Machine-learned estimates follow: all values approximate what the named method would give, and none is a calculation or measurement. Some random noise has been added.

This section concerns Te occupying one O site adjacent to the Ta_Si substitutional defect in hafnon, HfSiO4, whose binding energy (energy released when two neutral defects form a neutral pair) in ML-estimated HSE06 is 0.79 eV.
Entry for a single vanadium atom replacing W and Si substituting for Se in adjacent positions in the monolayer WSe2 lattice: ML-estimated HSE06 pairing energy (isolated neutral defects minus neutral pair, positive if bound) = 0.9 eV.
Property: binding energy (energy released when two neutral defects form a neutral pair); system: F occupying one O site as a nearest neighbour of an extra B atom between lattice sites in monoclinic ZrO2; ML-estimated HSE06 value: -0.80 eV.
Based on ML-estimated HSE06, the defect-pair binding energy for the Br_N substitutional defect as a nearest neighbour of Pt at an interstitial site in BN (F-43m) (remark: all defects neutral) is estimated at 1.59 eV.
Here the neutral binding energy (referenced to the two isolated neutral defects, positive if pairing is favoured) for the Al_i defect next to one Zr atom in an interstitial position in zinc-blende GaSb is given by ML-estimated HSE06 as 0.9 eV.
When one Pd atom in an interstitial position paired with the Co interstitial at nearest-neighbour distance in Cu2O is treated with ML-estimated HSE06, the pair binding strength (energy by which the neutral pair lies below its separate neutral constituents) is 2.11 eV.
